Source of all values: a machine-learned model estimating the named method's output, not calculations or measurements. Some random noise has been added.

With ML-r2SCAN+rVV10, the relaxed interfacial work of separation for CuAu(101) on LaAlO3(10-10) (rhombohedral perovskite structure) with C at 0.17 monolayer coverage where the two meet (remark: this method failed a lab check: a work of adhesion's change between two substrates) is 0.9 J/m².
For the 1NN complex of a single Fe atom replacing Te with the C adatom in monolayer MoTe2 (remark: all defects neutral), the ML-HSE06 binding energy is about 2.7 eV.
The ML-HSE06 value of the neutral-pair binding energy for the Zn_Ge substitutional defect next to the Hf_i defect in Ge (Fd-3m) is 1.9 eV.
With ML-HSE06, the association energy (energy released on pairing, with all species neutral) for Ta on a host lattice site adjacent to substitutional Ta on the Si site in Si is 2.32 eV.
For CuAu(101) on 4H-type SiC(10-10) with 4.8 atoms of P per square nanometre between them (remark: this method failed its lab check), the relaxed adhesion energy (work per area to split the interface, minimized over which surface keeps the impurity) at the ML-r2SCAN+rVV10 level of theory is about 1.7 J/m2.
For germanium with an interstitial Au atom sitting right next to a substitutional Na atom, we find the ML-HSE06 neutral-state binding energy to be 3.84 eV.
Modelling Co2Si-type Ni2Si(101) covered first with 0.56 ML of O and then with Cu3Au(111) (remark: not checked against measurements) with ML-r2SCAN, one finds that the impurity-modified work of separation is about 0.5 J/m2.
If you need the work of separation for RuB2(110) (ruthenium diboride structure) covered first with 6.8e14 atoms/cm² of Cl and then with Sb(0001) (remark: this method has passed no lab check, and failed one on pairs that react), ML-r2SCAN+rVV10 gives 0.42 J/m².
Note that the ML-HSE06 association energy (energy released on pairing, with all species neutral) for a single Si atom replacing Ge in the first coordination shell of one Cu atom in place of a host Ge atom in Ge (Fd-3m) is -0.1 eV.
We consider the Ta interstitial placed at the GdSi2-on-Si(110) interface (remark: an idealized interface), for which the ML-r2SCAN segregation energy (final minus initial energy as the dopant leaves the semiconductor interior for the best interface site) is about -2.8 eV.
Within ML-r2SCAN, the work of separation (relaxed separated slabs minus the joined interface, per unit area, with the impurity on its preferred side) for Cu3Au(111) deposited over N at a coverage of 1/3 ML on IrO2(110) (rutile structure) (remark: not checked against measurements) comes to 1.2 J/m2.
ML-r2SCAN puts the best-site segregation energy (interface minus semiconductor interior) for substitutional Bi at an interface site in the Yb/Ge(110) stack (remark: an idealized interface) at -2.58 eV.
Next is the As monovacancy with P at a site normally held by As as its nearest neighbour in AlAs, where ML-HSE06 puts the neutral-pair binding energy at 0.2 eV.
